Surrogate-model predictions

ML-HSE06 predicts that a nearest-neighbor pair of Li in place of one Zr atom and C on the O site in baddeleyite (ZrO2) (remark: shallow levels aren't counted) has a -1/-2 charge-state transition energy above the VBM of 3.97 eV.

ML-estimated HSE06 predicts that the Hf_O-La_Hf complex in polar orthorhombic HfO2 (Pca21) (remark: shallow levels aren't counted) has a +3/+1 level, VBM-referenced of 3.43 eV.

estimated hybrid DFT (HSE06) gives Mg on Si's site next to interstitial vanadium (V, which isn't a vacancy) in α-quartz SiO2 (P3221) (remark: shallow levels aren't counted) a (+/2+) CTL above the VBM of 0.7 eV.